Predictions of a model fitted to DFT for materials that may not exist (not calculations).

With ML-r²SCAN and r²SCAN+rVV10, we obtain for Sr2ZnS3 (space group Pnma) an electronic permittivity of 4.9. Calculations on the (001) surface of CaRh3GaSi (space group Imm2) with an ML model of the study of adsorption in HSE06 (starting from r²SCAN's structures) yield an adsorption energy of CO by HSE06 of -2.0 eV. Calculations on the (100) face of monoclinic AcInS3 (space group P21/m) with ML-r²SCAN+rVV10 yield an ionization potential of 6.4 eV. Calculations on Al0.375Ga0.625As/GaP0.625Sb0.375 on GaAs(001) with ML-HSE06+SOC (remark: this method failed a lab check) yield an electron barrier from the first layer into the second of 0.1 eV. With ML-r2SCAN, we obtain for a crystalline Mo3NbC4 gate electrode on a-HfO2, with 7 interfacial O atoms per nm² (remark: a learned potential made the glass) a unrelaxed work of separation of 2.6 J/m². Calculations on monoclinic AgIrS2 (space group P21/m) with ML-r2SCAN yield a hole mass of 1.0 m_e. Calculations on monoclinic MgCoF4 (space group P21/c) with ML-r²SCAN+U (remark: without LO-TO splitting) yield a top optical phonon of 538 cm⁻¹. Calculations on orthorhombic Bi3O4 (space group Cmmm) with ML-r2SCAN yield a shear modulus of 21 GPa. Calculations on the 1L-PtSe2/PdTe2 interface with ML-r²SCAN+rVV10 with HSE06 band edges (remark: this method failed a lab check) yield an electron barrier of 0.7 eV. Calculations on the (013) face of orthorhombic DyBiSe3 (space group Fmmm) with ML-r2SCAN (remark: 4f levels left out) yield an ionization potential of 5.5 eV. Calculations on the (0001) face of rhombohedral LuTaC2 (space group R-3m) with ML-RPBE yield an adsorption energy of N by RPBE of -0.7 eV. With ML-r²SCAN and r²SCAN+rVV10, we obtain for tetragonal ordered Mg0.5Zn0.5SnAs2 (space group I-4) a static permittivity of 14. With ML-r²SCAN+rVV10, we obtain for the (110) face of cubic SrMgRh4 (space group F-43m) a work function of 3.7 eV. With ML-r2SCAN, we obtain for amorphous Ni–Zr–Si (53 at.% Ni, 27 at.% Zr and 20 at.% Si) (remark: a learned potential made the glass) a density of 7.3 g/cm³. With ML-r2SCAN, we obtain for the (20-1) face of monoclinic SrGa2SiO6 (space group C2/c) a surface energy of 1.0 J/m². With ML-r²SCAN+rVV10, we obtain for the 1L-SnS/Pd(100) interface a unrelaxed work of separation of 2.5 J/m². With ML-r2SCAN, we obtain for the (105) face of tetragonal ordered Hf0.2Zr0.8Rh (space group P4/mmm) a surface energy of 1.6 J/m². With an ML model of the study of adsorption in HSE06 (starting from r²SCAN's structures), we obtain for the (02-21) face of rhombohedral Au3Si2 (space group R3m) an adsorption energy of CO by HSE06 of -0.4 eV. Calculations on triclinic BaLi9Fe3CuO11 (space group P-1) with ML-HSE06 yield an electronic permittivity of 3.5. Calculations on monoclinic CaHI2 (space group C2/m) with ML-r²SCAN+rVV10 yield a hole mass of 1.7 m_e. Calculations on Ca0.5Pb0.5TiO3/Na0.5Ag0.5TaO3 on LSAT(001) with an ML model of a dielectric-dependent hybrid+SOC (remark: this method failed a lab check) yield a hole barrier from the first layer into the second of 0.8 eV. With ML-HSE06+SOC, we obtain for the interface of AlGaAs (Al fraction 0.4375) with InAlSb (In fraction 0.25), strained to In0.27Ga0.73As (110) (remark: this method failed a lab check) a hole barrier from the first layer into the second of -1.0 eV. Calculations on the interface of InAlSb (In fraction 0.4375) with AlAsSb (Sb fraction 0.5), strained to GaSb (001) with ML-HSE06+SOC (remark: this method failed a lab check) yield an electron barrier from the first layer into the second of -0.3 eV. With ML-r2SCAN, we obtain for Zr and Fe on each other's sites in ZrFe4Ge6 (space group I-42m) (charge: 0) an energy to exchange two nearby atoms of 2.9 eV. Calculations on amorphous In–Se (29 at.% In and 71 at.% Se) with ML-r²SCAN+rVV10 (remark: a learned potential made the glass) yield a formation energy of -0.4 eV/atom. With ML-r2SCAN, we obtain for monoclinic Li5NbO5 (space group C2/m) a mean lattice thermal conductivity with one isotope of each element at 300 K by the Boltzmann equation in r2SCAN of 4 W/(m K). Calculations on an YPO4(100)/YVO4(110) junction with ML-r²SCAN+rVV10 with HSE06 band edges yield a valence offset (film less substrate) of 0.0 eV. Calculations on La2PdSi3 (space group P6/mmm) with ML-r2SCAN yield an energy of formation of -1.0 eV per atom. With ML-HSE06, we obtain for rhombohedral KZr2O2N (space group R3m) a predicted band gap of 0.0 eV. Calculations on hexagonal KGd2NbO6 (space group P-6) with ML-r²SCAN+U yield a predicted band gap of 3.8 eV. Calculations on Fddd Sc2S3(001) on P63/m LaBr3(10-10) with ML-r²SCAN+rVV10 with HSE06 band edges yield a valence offset (film less substrate) of 1.6 eV. Calculations on Mo(110) bonded to TiSi2(111) (C54 type) with ML-r²SCAN+rVV10 (remark: this method failed a lab check) yield a work of separation of 4.2 J/m².